Machine-learning estimates, not calculations

Im-3m V(110)/P4_2/mnm GeO2(100) stack by ML-estimated r2SCAN+rVV10 (remark: this method failed a lab check: work of separation) -> work of separation 4.8 J/m²
P6_3/mmc Hf(10-10)/R-3m RbTbS2(10-11) stack by ML-estimated r2SCAN+rVV10 (remark: this method failed a lab check: work of separation) -> work of separation 1.6 J/m²
R32 Ni3Se2(10-11)/Fm-3m ZrC(100) stack by ML-estimated r2SCAN+rVV10 -> work of separation 1.5 J/m²
P6_3/mcm Zr5Ge3(0001)/R3m ZrCl2(0001) stack by ML-estimated r2SCAN+rVV10 (remark: this method failed a lab check: work of separation) -> work of separation 0.6 J/m²
Fm-3m ScSe(100)/Pm-3m ZrRu(111) stack by ML-estimated r2SCAN+rVV10 -> work of separation 2.8 J/m²
P6422 TaSi2(0001) on P63/mmc Ti3AlC2(0001) by ML-estimated r2SCAN+rVV10 -> work of separation 4.8 J/m²
P-4m2 AlGaAs2(001) [zincblende (100)]/Fm-3m BaO(100) stack by ML-estimated r2SCAN+rVV10 -> work of separation 1.2 J/m²
P6_3/mmc TaS2(0001)/R-3m Ba2NF(01-12) stack by ML-estimated r2SCAN+rVV10 (remark: this method failed a lab check: work of separation) -> work of separation 1 J/m²
Fm-3m Pd(110)/Fd-3m Si(111) stack by ML-estimated r2SCAN+rVV10 (remark: this method failed a lab check: work of separation) -> work of separation 3.9 J/m²
C2/m Hf2Te(100)/Pm-3n Nb3Sn(111) stack by ML-estimated r2SCAN+rVV10 -> work of separation 2.3 J/m²
Pnma LaBO3(100)/R-3c TeO3(0001) stack by ML-estimated r2SCAN+rVV10 -> work of separation 1.6 J/m²
Pm-3m PbTiO3(110) on F-43m SiC(110) by ML-estimated r2SCAN+rVV10 -> work of separation 3.1 J/m²
Fm-3m SrF2(110)/Fm-3m NaCl(100) stack by ML-estimated r2SCAN+rVV10 -> work of separation 0.6 J/m²
P4_132 Nb3Al2C(110)/P4_2/nmc HfO2(100) stack by ML-estimated r2SCAN+rVV10 (remark: this method failed a lab check: work of separation) -> work of separation 2 J/m²
P4_2/mnm TaO2(110)/R-3m Ba2NF(0001) stack by ML-estimated r2SCAN+rVV10 (remark: this method failed a lab check: work of separation) -> work of separation 1.7 J/m²
Im-3m W(110)/P6_3/mmc Tm(10-10) stack by ML-estimated r2SCAN+rVV10 -> work of separation 3.5 J/m²